Surrogate-model predictions

Compound & Case & Theory & Binding energy E$_{b}$ for Fe$_{\mathrm{Hf}}^{-1}$ + Mo$_{\mathrm{Hf}}^{+1}$ -> (Fe$_{\mathrm{Hf}}$–Mo$_{\mathrm{Hf}}$)$^{0}$ (energy released on pairing) [eV] \\
\hline
m-hafnium(IV) oxide & Mo$_{\mathrm{Hf}}$–Fe$_{\mathrm{Hf}}$ complex & surrogate hybrid DFT (HSE06) & 0.41 \\